compound, symmetry, case, theory, formation energy [eV]
monoclinic N3O2WYZn2, No. 15, "neutral vacancy on the zinc sublattice, Zn-rich growth conditions", ML-DFT (r2SCAN), 4.14
trigonal PtTaTe3, No. 143, "neutral vacancy on the platinum sublattice, Pt-rich growth conditions", ML-DFT (r2SCAN), 1.33
orthorhombic B2Mo2Rh, No. 36, "neutral vacancy on the rhodium sublattice, Rh-rich growth conditions", ML-DFT (r2SCAN), 2.17
tetragonal C5Sc4Ti, No. 87, "neutral vacancy on the carbon sublattice, C-rich growth conditions", ML-r2SCAN+rVV10, -0.19
cubic Fe5Zr, No. 216, "neutral vacancy on the iron sublattice, Fe-rich growth conditions", ML-DFT (r2SCAN), 2.05
orthorhombic GeO4Sn, No. 65, "neutral vacancy on the oxygen sublattice, O-rich growth conditions", ML-hybrid DFT (HSE06), 4.08
NaLiSeO4, I-4, "neutral Se vacancy, Se-rich", ML-DFT (r2SCAN), 7.20
orthorhombic Cd2MgS3, No. 36, "neutral vacancy on the sulfur sublattice, S-rich growth conditions", ML-DFT (r2SCAN), 3.28
cubic Bi5O12Y3, No. 217, "neutral vacancy on the oxygen sublattice, O-rich growth conditions", ML-DFT (r2SCAN), 3.52
CaAl2Se2S2, Ama2, "neutral Al vacancy, Al-rich", ML-DFT (r2SCAN), 5.35
tetragonal In5Mg8Pt, No. 119, "neutral vacancy on the magnesium sublattice, Mg-rich growth conditions", ML-DFT (r2SCAN), 0.38
orthorhombic AgGaNi, No. 62, "neutral vacancy on the nickel sublattice, Ni-rich growth conditions", ML-DFT (r2SCAN), 0.79